Estimates, from a fitted model

Columns: ML-estimated Poisson's ratio; ML-estimated bulk modulus [GPa]; ML-estimated Debye temperature [kelvin]
GdH₄C₂ClO₆, 0.32, 39, 337
Y₀.₉Ca₀.₁CrO₃, 0.27, 200, 615
Al2SnW, 0.29, 120, 314
SmZn2N2 (I4/mmm), 0.24, 130, 432
Zr₀.₉Ti₀.₁B₁.₉₇ (P6/mmm), 0.13, 240, 941
CeNiIn5, 0.27, 74, 227
HGa, 0.23, 24, 291
NdGa4Al8, 0.27, 80, 371
HfZrMoC₃, 0.21, 260, 616
MnSi2, 0.20, 150, 729
Ti₂V₃C₄O, 0.22, 250, 778
SiC₀.₉₆₆₁N₀.₀₅₀₈B₀.₀₁₅, 0.18, 200, 1037
SnCuO₃, 0.30, 90, 393
ZnC₁₂I₁.₅Br₀.₅N₄, 0.30, 14, 211
Co₂O, 0.36, 160, 363
SiC1.017B0.0141Cu0.0009, 0.17, 210, 1087